Ag2Mg3Ni (space group Cmmm, orthorhombic), V_Mg^{0} defect, Mg-rich limit by ML-r²SCAN → formation energy before geometry optimization 1.5 eV
KNaGdNbO5 (space group P4/nmm, tetragonal), V_Nb^{0} defect, Nb-rich limit by ML-r²SCAN → formation energy before geometry optimization 18 eV
LaRu2Sc2B (space group P4/mmm, tetragonal), V_B^{0} defect, B-rich limit by ML-r²SCAN → formation energy before geometry optimization 2.1 eV
Mg5Cu10Ir2Rh4 (space group C2/c), neutral Mg vacancy, Mg-rich by ML-r²SCAN → formation energy before geometry optimization 2.6 eV